Formula, Space group, Case, Theory, Remark, Result
BaCoC, P21/c, -, ML-r2SCAN, -, C11 117 GPa
Ge6H10CuN8O6, P1, -, ML-r2SCAN+rVV10 shifted to the HSE06 gap, -, static refractive index n(0) 1.7
Ag₅Al₇, #6, -, ML-r2SCAN, -, interband ε_2 at 2 eV 22
Rh₂AgSi₄, #166, -, ML-r2SCAN, -, "ω_p,min 3.6 eV"
Ca₃Ti₅Bi₂Mo₂O₂₀, #2, -, ML-HSE06, -, estimated minimum direct energy gap 1.4 eV
interface between Sc(0001) and MoSi₂(110), -, -, ML-r2SCAN+rVV10, this method failed a lab check, "effective work of adhesion min(W_sep, 2γ_metal) 3.0 J/m²"
InBrF₂, #9, -, ML-HSE06, -, estimated SOC-corrected band gap 3.5 eV
SrFe4O7, C2/c, -, ML-GW (G₀W₀@r2SCAN), -, estimated SOC-corrected band gap 3.5 eV
TiPtCuAl, #216, -, ML-r2SCAN, -, C44 100 GPa
Mg₃Cr₃Bi₄O₁₈, #60, -, ML-r2SCAN, -, average ħω_LO 43 meV
CaGeF₆, #148, -, ML-r2SCAN shifted to the HSE06 gap, -, 589 nm birefringence 0.0022
Cs₂MgSn₂Se₄, #5, -, ML-r2SCAN+rVV10, -, estimated direct band gap with SOC 1.6 eV
ZnRe2O8, P-3m1, at 300 K, ML-r2SCAN, -, phonon thermal conductivity parallel to c 0.9 W m-1 K-1
Ti₁₀Ni₈P₁₁Ir₃Au₃, #216, -, ML-r2SCAN, -, LSPR quality factor −ε′/ε″ (λ = 633 nm) 0.0
ScW₂Co₂NiSb₃, #38, -, ML-r2SCAN, -, Fermi-level spin polarization magnitude 1 %
YScPtCu, #38, -, ML-r2SCAN, -, density of states at the Fermi level 0.7 per eV per atom